Surrogate-model predictions

compound  case  functional  fixed-charge binding energy for As_Si(+1) + Y_Si(0) → As_Si–Y_Si(+1) [eV]
α-quartz SiO2  As_Si-Y_Si complex  ML-predicted HSE06  0.75